# Output of a DFT surrogate for materials that may not exist

compound & space group & system & theory & remark & defect's formation energy in mid-gap, under the growth that favours it [eV] \\
\hline
Ti₂ON₂ & P1 & Nb substituting for Ti (Nb_Ti) & an ML model of the study of a defect (r²SCAN, against HSE06's band edges) & further charges may be stable & -0.06 \\
LiCd₂Zn₂AlS₆ & P2₁ & F substituting for S (F_S) & an ML model of the study of a defect (r²SCAN+rVV10, against HSE06's band edges, with one trapped carrier's self-interaction removed) & further charges may be stable & 1.10 \\